# Learned estimates of DFT results for materials that may not exist

When Pr<sub>2</sub>Co<sub>4</sub>Zn<sub>3</sub> (Cmce) is calculated with ML-r2SCAN+rVV10, the bulk elastic modulus is 97 GPa. We ran ML-r2SCAN+rVV10 on Hf<sub>20</sub>H<sub>14</sub>N<sub>2</sub>O<sub>8</sub> (P-1) and found that its estimated bandgap energy is 0.0 eV. We ran ML-r2SCAN+rVV10 on amorphous Y70Zr20Mg10 oxide (remark: a learned potential made the glass) and found that its elastic modulus (E) is 119 GPa. When a pair of Cu_Si and Si_Cu antisite defects in CuGa<sub>2</sub>Si<sub>2</sub> (P-3m1) (charge: 0) is calculated with ML-r2SCAN, the defect formation energy E<sub>form</sub> of a closely spaced antisite pair is 0.5 eV. We ran ML-r2SCAN on Na<sub>2</sub>B<sub>5</sub>C<sub>2</sub>N<sub>3</sub> (C2) and found that its estimated bandgap energy is 1.2 eV. When the Ca/InAlAs<sub>2</sub>(001) interface is calculated with ML-r2SCAN, the interfacial energy γ is -3.0 J/m2. We ran ML-r2SCAN+rVV10 on amorphous Se-Ge-Te (18 at.% Ge and 9 at.% Te, balance Se) (remark: a learned potential made the glass) and found that its elastic modulus (E) is 14 GPa. When a (110) slab of GeTeSe (P1) is calculated with ML-r2SCAN, the γ<sub>surf</sub> is 0.2 J/m2.